Please note that all values here are machine-learned estimates of the indicated method's results, not actual calculations or measurements. Some random noise has been added.

At the surrogate HSE06 level, the defect-defect binding energy for cuprite Cu2O containing a single Ni interstitial and one O atom in an interstitial position as nearest neighbours (remark: all defects neutral) is about 1.9 eV.
System: a single Hf vacancy with the Cl-on-O substitution as its nearest neighbour in hafnon, HfSiO4 (remark: all defects neutral); functional: surrogate HSE06; defect-pair binding energy: about 7.48 eV.
The surrogate HSE06 result for the association energy (energy released on pairing, with all species neutral) of C substituting for O immediately neighbouring one Ru atom in an interstitial position in TiO2 (I41/amd) is 4.0 eV.
Checked the surrogate HSE06 binding energy (drop in energy from two distant neutral defects to one neutral pair) for vanadium substituting for Al directly beside an empty O lattice site in θ-Al2O3 and got 1.3 eV.
The table lists the surrogate HSE06 defect-pair binding energy for the Cr interstitial and Pt at an interstitial site side by side in wurtzite AlN (remark: all defects neutral) as about 2.61 eV.
The surrogate HSE06 value of the complex binding energy (sum of the two neutral formation energies minus that of the neutral pair) for the 1NN complex of the Pd interstitial with Ru at a site normally held by C in diamond is 4.9 eV.
We report the surrogate HSE06 neutral-state binding energy for SnO2 with an extra Co atom between lattice sites sitting right next to interstitial Pt as about 0.82 eV.
Property: neutral binding energy (referenced to the two isolated neutral defects, positive if pairing is favoured); system: a vacant O site in hexagonal La2O3 after capturing a single Au interstitial; surrogate HSE06 value: about 6.7 eV.
For a defect pair in SiC (P63mc) with an extra Mn atom between lattice sites next to the Ta-on-Si substitution, the neutral-state binding energy expected from surrogate HSE06 is about 1.0 eV.
Result for the C-on-Ti substitution immediately neighbouring a vacant Ti site in anatase TiO2, surrogate HSE06 level, neutral-pair binding energy (positive when the pair is more stable than its separate neutral parts): 0.8 eV.
For one Br atom in place of a host As atom as a nearest neighbour of substitutional Hf on the Al site in zinc-blende AlAs, we find the surrogate HSE06 neutral complex binding energy to be 0.2 eV.
In the surrogate HSE06 description of O at a site normally held by Se directly beside Sb substituting for W in bulk 2H-WSe2 (remark: all defects neutral), the defect-pair binding energy is 0.4 eV.
If you need the complex binding energy (sum of the two neutral formation energies minus that of the neutral pair) for the nearest-neighbour configuration of N on the Sb sublattice and B on the Ga sublattice in GaSb, surrogate HSE06 gives 0.46 eV.
